Note: every value here is a machine-learned estimate of the named method's result; none was calculated or measured. Some random noise has been added.

Here the relaxed adhesion energy (work per area to split the interface, minimized over which surface keeps the impurity) for Ag(111) deposited over a sheet density of 6.0e14 hydrogen atoms per cm² on ε-TaN-structured TaN(10$\bar{1}$1) (remark: this method has passed no lab check, and failed one on pairs that react) is given by ML-estimated r2SCAN+rVV10 as 1.06 J/m2.
The ML-estimated r2SCAN+rVV10 functional places the relaxed separation work for Ru(0001) on O-ended PdCoO$_{2}$(0001) with 6.3e14 atoms/cm² of boron trapped beneath the film (remark: this method has passed no lab check, and failed one on pairs that react) at about 4.0 J/m2.
If ML-estimated r2SCAN is used for the Ag (fcc)/SiGe(100) interface with scandium at an interstitial site (remark: an idealized interface), the resulting segregation energy per dopant atom is -1.9 eV.
We report the ML-estimated HSE06 binding energy (positive if they attract) (between neutral defects) for Nb on Ga's site next to Nb on Ga's site in β-Ga2O3 (C2/m) as -0.45 eV.
Note on substitutional arsenic on the Ge site at the junction of Ru (hcp) and Ge(111) (remark: an idealized interface): best-site segregation energy with ML-estimated r2SCAN is -1.4 eV.
Entry for the interface between Ru(0001) and MoO$_{3}$(100) containing hydrogen at a dose of 1.4e15 cm^-2 (remark: this method failed a lab check: a work of adhesion's change between two substrates): ML-estimated r2SCAN+rVV10 relaxed work of separation = 0.5 J/m2.
For a Zn–Pt defect pair (Zn(i)–Pt(Ge)) in zinc-blende Si0.5Ge0.5 (F-43m, cubic, an ordered alloy), the pair binding energy (neutral pair from neutral constituents, positive means attraction) at the ML-estimated HSE06 level of theory is 2.0 eV.
The ML-estimated HSE06 value of the neutral complex binding energy for one gold atom adsorbed on the sheet immediately neighbouring an adsorbed sodium atom in 1L WSe$_{2}$ is 2.21 eV.
Checked the ML-estimated r2SCAN relaxed separation work (lower of the values for leaving the impurity on the film or on the substrate) for Sr(001) deposited over 2.50 ML of carbon on TiC(001) (remark: not checked against measurements) and got 1.1 J/m2.
The ML-estimated r2SCAN number for the relaxed work of separation (cost per unit area of detaching the film, with the impurity on the more favourable face) of the Au(001)-on-NaCl(001) interface carrying 6.5e14 hydrogen atoms per square centimetre (remark: not checked against measurements) is 0.1 J/m2.
We consider the Pd–Sb complex (PdSi–SbSi) in Si-I, for which the ML-estimated HSE06 pairing energy (neutral defects, positive if bound) is 1.3 eV.
Applied to the O_i defect placed at the Sc$_{5}$Si$_{3}$-on-Si(111) interface (remark: an idealized interface), ML-estimated r2SCAN gives the dopant segregation energy as about -0.8 eV.
For the association energy (neutral defects, positive means attraction) of the Ag_Ga–Na_i center in alpha-gallium mononitride, ML-estimated HSE06 yields about 3.6 eV.
